At the ML-r2SCAN+U+rVV10 level, the C4H12N2O10As2Zr2 (011) surface in No. 14 (from the bulk band edges) shows an E_vac − E_VBM of 6.94 eV.

At the ML-r2SCAN+U level, Ag2Ni2O5 in Fmmm shows an enthalpy of formation of -0.52 eV/atom.

According to ML-HSE06 hybrid DFT, melt-quenched amorphous Ga37.6Al2.4O60 (remark: a learned potential made the glass) has a predicted energy gap including band tails of 4.11 eV.

At the ML-r2SCAN meta-GGA level, Pt at infinite dilution in Ti in No. 229 shows an enthalpy of dissolution of the solute from its elemental form of -2.36 eV.

According to ML-r2SCAN meta-GGA, Ir5PdW2 in No. 23 has a plasma energy of 4.22 eV.

According to ML-PBEsol + SOC, BaHg3 in No. 221 has an intrinsic resistivity at 300 K of 44.3 μΩ-cm.

At the ML-r2SCAN+rVV10 with HSE06 band edges level, monolayer antimonene on AuAl2(111) (remark: this method failed a lab check) shows a Φ_Bn of 0.73 eV.

According to ML-r2SCAN meta-GGA, crystalline Sc3V on amorphous HfO2 (remark: a learned potential made the glass) has a work of separation with slabs frozen at the interface geometry of 4.43 J/m².

According to ML-r2SCAN+rVV10, Ca3Mn2CdSO8 in No. 70 has a G of 50 GPa.

According to ML-r2SCAN meta-GGA, amorphous Sr80Ba20 oxide (remark: a learned potential made the glass) has a static dielectric constant of 14.6.

At the ML-r2SCAN meta-GGA level, Sc4GeO8 in No. 6 (remark: without LO-TO splitting) shows a maximum zone-center phonon frequency (no LO-TO splitting) of 779 1/cm.

According to ML-r2SCAN meta-GGA, SrPdAl in P4/nmm has a plasma energy of 4.87 eV.

At the ML-r2SCAN+rVV10 level, BaPd in No. 166 shows a G of 7.7 GPa.

At the ML-r2SCAN+rVV10 level, 2L-WCu2Se4 (remark: this method failed a lab check) shows an interfacial work of separation of 0.311 J/m².

At the ML-r2SCAN+rVV10 level, Sr3CrO6 in No. 36 shows an enthalpy of formation of -2.69 eV/atom.

At the ML model of the study of adsorption in HSE06 (starting from r2SCAN's structures) level, the MnAgAuGa (100) surface in No. 115 shows an adsorption energy E_ads of OH calculated with the HSE06 hybrid functional of -0.29 eV.

At the ML-r2SCAN meta-GGA level, Si25Se23 in No. 58 shows a compression modulus of 22.2 GPa.

At the ML-r2SCAN with HSE06 band edges level, a native Sr interstitial (Sr(i)) in Sr10Cd5Se9S6 in No. 40 (under the most favorable growth conditions for the defect) (remark: further charges may be stable) shows a formation energy (E_F = E_g/2) of 1.74 eV.

At the ML-r2SCAN meta-GGA level, a neutral O vacancy in RbLi(NO3)2 in Pc (O-rich) shows an E_f of 1.05 eV.

At the ML-HSE06 + SOC level, the interface of In0.3125Al0.6875As0.75P0.25 with In0.125Al0.75Ga0.125P0.8125Sb0.1875, strained to GaAs (001) (remark: this method failed a lab check) shows a VBO (In0.3125Al0.6875As0.75P0.25 − In0.125Al0.75Ga0.125P0.8125Sb0.1875) of 0.01 eV.

At the ML-r2SCAN meta-GGA level, Mg6InHg2BiTe9 in No. 2 shows a predicted band-gap energy of 0.59 eV.

At the ML-r2SCAN meta-GGA level, melt-quenched amorphous Zn16.7Te14.8Si7.4O61.1 (remark: a learned potential made the glass) shows a static dielectric constant of 12.6.

At the ML-HSE06 on a learned potential's paths level, Cd diffusing interstitially in CaHf7CdO16 in No. 1 (ion charge: 2, path: the easiest) shows a barrier height for migration of 0.80 eV.

At the ML-r2SCAN+rVV10 level, Rb2GdYGe2Se6 in No. 11 shows a m_h of 0.80 m0.

According to ML-HSE06 + SOC, the interface of In0.625Al0.25Ga0.125As with Ga0.0625In0.9375As, strained to InP (001) (remark: this method failed a lab check) has a CBO (In0.9375Ga0.0625As − In0.625Al0.25Ga0.125As) of -0.37 eV.

At the ML-r2SCAN meta-GGA level, KCa4Mg4Ni3H23 in No. 14 shows a predicted band-gap energy of 0.99 eV.

At the ML-r2SCAN meta-GGA level, the Co15Ir2Pd (20-21) surface in No. 189 shows a surface energy of 2.37 J/m².

At the ML-r2SCAN meta-GGA level, CuCrTiS4 in No. 46 shows a G of 41.9 GPa.

According to ML-r2SCAN+rVV10 with HSE06 band edges, Pm-3m PdCu3(100) on Fd-3m Lu2Zr2O7(100) (remark: this method failed a lab check) has a Φ_Bn of 2.18 eV.

At the ML-r2SCAN+rVV10 level, amorphous Ti70Na15Si15 oxide (remark: a learned potential made the glass) shows a modulus of elasticity in tension of 94 GPa.

According to ML-r2SCAN+rVV10, 2L-CoCl2 (remark: this method failed a lab check) has an interfacial work of separation of 0.207 J/m².

According to ML-r2SCAN+rVV10, SrSb2Te4 in No. 137 has a CBM effective mass of 0.200 m0.